crystal & symmetry & method & elastic stiffness C13 [GPa] \\
\hline
Cu3Si4 & C2/m & ML-DFT (r2SCAN) & 76 \\
triclinic Na$_3$Mn$_3$PbO$_9$ & P$\bar{1}$ & ML-r2SCAN+U and HSE06 & 45 \\
orthorhombic Ir$_2$ScCo & Cmcm & ML-DFT (r2SCAN) & 157 \\
triclinic K$_2$Se$_2$O$_7$ & P1 & ML-DFT (r2SCAN) & 15 \\